At the ML-PBEsol + SOC level, tetragonal InAuSc₂ (#134) shows a room-temperature resistivity of 34.4 μΩ·cm.
According to ML-r²SCAN+rVV10, trigonal Sb₃SO₃F₁₃ (#164) has a CBM effective mass of 1.05 m_0.
According to ML-HSE06 + SOC, AlₓGa₁₋ₓAs (x = 0.4375)/In₀.₂₅Al₀.₆₈₇₅Ga₀.₀₆₂₅As, pseudomorphic on InP(001) (remark: this method failed a lab check) has a conduction band offset (second layer relative to the first layer) of 0.13 eV.
At the ML-r²SCAN level, neutral V_N in rhombohedral La₃Hf₅N₈ (#166) (N-rich limit) shows a ΔE_f of 3.86 eV.